Machine-learning estimates, not calculations

Crystal & Functional & Remark & Work of separation W_sep [J/m2] \\
\hline
Re(0001)/delafossite-structured PtCoO₂(11−20) interface & ML-predicted r²SCAN+rVV10 & this method has passed no lab check, and failed one on pairs that react & 3.2 \\
Cu(100) covered by SrTl(110) & ML-predicted r²SCAN+rVV10 & - & 2 \\
Pm-3m TaIr3(100) on P21/m ZrTe3(10-1) & ML-predicted r²SCAN+rVV10 & - & 2.9 \\
Pm-3m CoAl(100) on I41md TaAs(001) & ML-predicted r²SCAN+rVV10 & - & 5.8 \\
Rh₂P(100) covered by Hf(10-11) & ML-predicted r²SCAN+rVV10 & - & 5.6 \\
Cu₂HgSiTe₄(103) covered by FeAl₆(001) & ML-predicted r²SCAN+rVV10 & this method failed a lab check: work of separation & 1.5 \\
P-6m2 WN(10-10) on Pnma PdSi(011) & ML-predicted r²SCAN+rVV10 & - & 1.3 \\
NdPt₂(100) covered by RuB₂(110) & ML-predicted r²SCAN+rVV10 & - & 3.3 \\
hexagonal Co(10-11) covered by ZrRu(110) & ML-predicted r²SCAN+rVV10 & - & 4.4 \\
hexagonal MoS₂(0001) covered by ScNi₂(111) & ML-predicted r²SCAN+rVV10 & this method failed a lab check: work of separation & 1.6 \\
CdCl₂(0001) covered by Cs₂S₃(110) & ML-predicted r²SCAN+rVV10 & - & 0.2 \\
Fd-3m YPt2(110) on R-3 ZnSnF6(01-12) & ML-predicted r²SCAN+rVV10 & this method failed a lab check: work of separation & 2.7 \\
LaBi(100) covered by Ti₂AlN(0001) & ML-predicted r²SCAN+rVV10 & - & 2.3 \\
GdGaO₃(100) covered by PrPt₂(110) & ML-predicted r²SCAN+rVV10 & this method failed a lab check: work of separation & 2.2 \\
Cu₃TaS₄(110) covered by AlB2-type YSi₂(10-11) & ML-predicted r²SCAN+rVV10 & this method failed a lab check: work of separation & 0.9 \\
Fd-3m TiW(100) [bcc (100)] on R-3c LaAlO3(11-20) & ML-predicted r²SCAN+rVV10 & this method failed a lab check: work of separation & 2 \\
I-42d AgGaSe2(101) on Fm-3m SrS(100) & ML-predicted r²SCAN+rVV10 & - & 0.5 \\
TiRe(100) covered by HoRh(110) & ML-predicted r²SCAN+rVV10 & - & 3.9 \\
SrIn₂P₂(0001) covered by Hf(0001) & ML-predicted r²SCAN+rVV10 & this method failed a lab check: work of separation & 2.6 \\
NiAl(111) covered by NiAs(10-11) & ML-predicted r²SCAN+rVV10 & - & 3.1 \\
Pt₃Ge(101) covered by HoRh(111) & ML-predicted r²SCAN+rVV10 & - & 3.6 \\
TiO(201) covered by NiGe(001) & ML-predicted r²SCAN+rVV10 & - & 2.6 \\
Cu₃Sn(100) covered by SrAg₅(11-21) & ML-predicted r²SCAN+rVV10 & - & 2 \\
Pmmn CuTe(001) on R-3m ScAlCO(01-12) & ML-predicted r²SCAN+rVV10 & this method failed a lab check: work of separation & 0.5 \\